Estimates from a network trained on simulations for possibly hypothetical materials (not simulated directly):

When LaPtGe2Si (I4mm) is calculated with ML-r2SCAN, the heat of formation with spin-orbit effects included is -0.80 eV per atom.
When YRh2Zn10 (Fmmm) is calculated with ML-r2SCAN, the lightness in the CIE L*a*b* color space is 81.8.